Estimates, from a fitted model

ML-estimated bulk modulus [GPa]
Zn0.9Mg0.1Se (zinc magnesium selenide) | 63
FeH3 | 110
La3(AlTe3)S3 | 55
ordered MnTe0.25S0.75 | 50
Na2NiTe2H8O12 | 48
Hf2As [I4/mmm] | 140
BaMnH9 (barium manganese hydride) | 27
Yb2Fe2S5 (ytterbium iron sulfide) | 69